Rough figures, taken from calculations and perturbed at random.

The band offset CBM(Al₀.₂₅Ga₀.₇₅As) − CBM(Al₀.₁₂₅Ga₀.₈₇₅P) obtained with approximate HSE06 + SOC for the AlₓGa₁₋ₓP (x = 0.125)/AlₓGa₁₋ₓAs (x = 0.25) interface (substrate: AlP(001)) is about 0.2 eV.
The approximate DFT (r2SCAN) data give the (+/−) CTL above the VBM for Zr on In's site next to interstitial O in bixbyite In2O3 (Ia-3) as 0.88 eV.
If you need the highest saddle-point energy for solute jumps for vacancy-assisted diffusion of substitutional chlorine on fluorine sites in fluorite-type CaF₂ (Fm3̄m, charge state +1), approximate DFT (r2SCAN) gives 0.19 eV.
For the binding energy E_b for neutral pair from neutral constituents (energy released on pairing) of a strontium–yttrium defect pair (SrLa–YLa) in hexagonal La₂O₃ (P3̄m1), approximate hybrid DFT (HSE06) yields 0.41 eV.
Within approximate r²SCAN+rVV10 with HSE06 band edges, the band offset VBM(Li₃N) − VBM(ZrO₂) for P6/mmm Li3N(10-10) on P42/nmc ZrO2(100) comes to 2.29 eV.
For a scandium–scandium defect pair (ScMg–ScMg) in B1 MgO, the approximate hybrid DFT (HSE06) binding energy E_b for neutral pair from neutral constituents (energy released on pairing) is 1.3 eV.
In approximate hybrid DFT (HSE06), the (2−/4−) CTL below the CBM associated with a scandium–tungsten defect pair (ScHf–WHf) in ZrHfO₄ (Pc, modeled as an ordered alloy) (remark: some electrons of Sc_Hf–W_Hf(-4) may be the host's own) is 0.47 eV.
Approximate hybrid DFT (HSE06) binding energy E_b for neutral pair from neutral constituents (energy released on pairing) for a sulfur–sulfur defect pair (SAs–SAs) in CuAu-type GaInAs₂ (modeled as an ordered alloy): -0.17 eV.
The approximate hybrid DFT (HSE06) prediction for the (2+/0) CTL above the VBM of a magnesium–vacancy defect pair (MgHf–VO) in monoclinic HfO₂ (remark: the host may rearrange around Mg_Hf–v_O(+2)) is 0.87 eV.
Based on approximate DFT (r2SCAN), the vacancy formation energy E_f for vacancy-assisted diffusion of substitutional tungsten on aluminum sites in fcc Al (Fm3̄m) is estimated at about 0.97 eV.
For the Si₀.₇₅Ge₀.₂₅/Si(110) heterostructure with an interfacial Ge or Si atom replaced by Bi (1.19×10¹⁴ atoms/cm²) (remark: the alloy is an ordered stand-in), the approximate hybrid DFT (HSE06) ΔE_seg (bulk Si → interface) is about 0.05 eV.
The approximate PBE0 data give the (5+/3+) CTL above the VBM for Ti on Hf's site next to interstitial N in monoclinic HfO2 (P21/c) (remark: Ti_Hf–N_i(+5) may not be converged; Ti_Hf–N_i can rearrange into a lower defect) as about 0.52 eV.
When a magnesium–vacancy defect pair (MgZr–VO) in monoclinic ZrO₂ is treated with approximate DFT (r2SCAN), the E(d = 3.96 Å) − E(nearest pair) for q = 0 (lowest found) is 0.93 eV.
This section concerns Ga on Al's site next to N on O's site in alpha-Al2O3 (R-3c), whose binding energy E_b for Ga_Al⁰ + N_O⁻ ⇌ (Ga_Al–N_O)⁻ (energy released on pairing) in approximate PBE0 is 0.34 eV.
